Properties predicted by machine learning for known or invented materials (not first-principles results):

a-(ZrO₂)₀.₈₁₇(La₂O₃)₀.₁₀₇(B₂O₃)₀.₀₇₇
functional: ML-r2SCAN+rVV10
remark: a learned potential made the glass
energy of formation: -3.6 eV per atom

a-(TeO₂)₀.₆₇₅(Y₂O₃)₀.₃₂₅
functional: ML-r2SCAN+rVV10
remark: a learned potential made the glass
energy of formation: -2.4 eV per atom

amorphous Si55P29Zr16 oxide
functional: ML-r2SCAN+rVV10
remark: a learned potential made the glass
energy of formation: -2.9 eV per atom

amorphous Ni48Si32B20 oxide
functional: ML-r2SCAN+rVV10
remark: a learned potential made the glass
energy of formation: -2.4 eV per atom

Fe₉₄P₆ amorphous alloy
functional: ML-r²SCAN
remark: a learned potential made the glass
energy of formation: 0.1 eV per atom

a-Sb₇₉C₁₇O₄ (density 2.501 g/cm³)
functional: ML-r2SCAN+rVV10
remark: a learned potential made the glass
energy of formation: 0.3 eV per atom

a-Ga₄₅Sn₁₀Se₄₅
functional: ML-r2SCAN+rVV10
remark: a learned potential made the glass
energy of formation: -0.5 eV per atom

a-Al₂₄Ge₁₄Te₆₂
functional: ML-r2SCAN+rVV10
remark: a learned potential made the glass
energy of formation: -0.2 eV per atom